ML-HSE06 hybrid DFT predicts that K2Pd3SnSe6 [R-3m] has a predicted band gap E_g of 1.42 eV.